Mg2MnI6 (P-31m, No. 162), temp. 300 K by ML-r2SCAN+rVV10 → median heat-carrier speed 1.52 km s⁻¹
Ca2MgFe(SiO3)4 (P-1, No. 2) by ML-r2SCAN+U → vibrational Helmholtz energy A_vib at 600 K -4 meV/atom
HoCu4Au (F-43m, No. 216) by ML-r2SCAN → color coordinate L* 76.6
Ag4SiAs8 (I41/a, No. 88) by ML-r2SCAN → C12 44 GPa
RbHgBr3 (P3121, No. 152) by ML-HSE06 → optical index n 1.91
CaRhAlSr2 (I-4m2, No. 119) by ML-r2SCAN → RMS Fermi velocity 4.47 ×10⁵ m/s
V2NiSe5 (Cmcm) by ML-r2SCAN+rVV10 → D(E_F) 0.251 per eV per atom
C20H10F2N2O2 (P-1, No. 2) by ML-r2SCAN + SOC → spin splitting of the valence band 0.00 meV
C14H12MnN2O4Se (P-1, No. 2) by ML-r2SCAN+rVV10 → θ_CW -17 K
In2(HRuO3)3 (P63/m) by ML-r2SCAN → C33 266 GPa
ordered CaSe0.2S0.8 (C2/m, No. 12), temp. 300 K by ML-r2SCAN → frequency ω at which the normalized cumulative κ_L reaches 90% 179 cm^-1
Cs2K3Ho5Se10 (I-4, No. 82) by ML-r2SCAN+rVV10 (remark: 4f levels left out) → estimated min. direct gap 2.47 eV
Y2Rb2SeS3 (Cm, No. 8) by ML-r2SCAN → total infrared intensity 3019 km/mol
AgGd5Nb4O18 (Cm, No. 8) by ML-r2SCAN → effective hole mass for density of states calculations 10.3 mₑ
Ba6IrPd2 (Pnnm, No. 58) by ML-r2SCAN → heat of formation with spin-orbit effects included -0.35 eV/atom
RbUO3Br (P21/m) by ML-r2SCAN shifted to the HSE06 gap + SOC → direct optical absorption onset E_onset at 10 μm⁻¹ 3.60 eV
HfMoO4 (C2/m, No. 12) by ML-r2SCAN+U → mean phonon frequency 364 cm^-1
Sm2TiO5 (Pnma, No. 62) by ML-r2SCAN → vibrational Helmholtz energy A_vib at 298 K 35 meV/atom
Mg14Al2WCO20 (P-1) by ML-r2SCAN → c-axis electron effective mass 4.6 mₑ
K3ScP2 (Ibam, No. 72) by ML-r2SCAN+rVV10 → m_h* (∥ c) 0.54 mₑ
BaNb2O3(PO4)2 (R-3c, No. 167), (11-20) surface by ML-r2SCAN → estimated electronic band gap of the surface 2.09 eV
Ni2CuGa (P4/mmm) by ML-r2SCAN → C12 153 GPa
Ga4SiO8 (C2/m, No. 12), N incorporated on the O sublattice (N(O)), under the most favorable growth conditions for the defect by ML-r2SCAN with HSE06 band edges (remark: further charges may be stable) → defect formation energy at the valence band maximum (q = 0) 2.74 eV
Y2Ga2Al (Immm, No. 71) by ML-r2SCAN → ε_2^inter(0.75 eV) 30.4
BaSn2As2 (P-3m1, No. 164) by ML-r2SCAN → net magnetization 0.000 μB per atom
Nb2AlC on AlGaN2(0001) by ML-r2SCAN with HSE06 band edges (remark: this method failed a lab check) → p-type Schottky barrier 2.69 eV
ZrCoSi2 (Immm, No. 71) by ML-r2SCAN → volume-normalized absorption cross section of a small nanosphere in water (400–700 nm) 11.3 μm²/μm³
C19H10ClNO4 (Cc, No. 9) by ML-r2SCAN+rVV10 → mean phonon frequency 1022 cm^-1
SrAl2Ir2O8 (Pnma, No. 62) by ML-r2SCAN → lattice contribution to the permittivity ε_latt 7.8
Y3Fe11 (Immm) by ML-r2SCAN → first-moment Debye temperature 336 K
Hf15Sc8Si4Pd3 (P-3m1, No. 164) by ML-r2SCAN → RMS Fermi velocity 1.85 ×10⁵ m/s
RbNaPdF6 (P312, No. 149) by ML-HSE06 → electronic dipole polarizability 10.5 Å³ per formula unit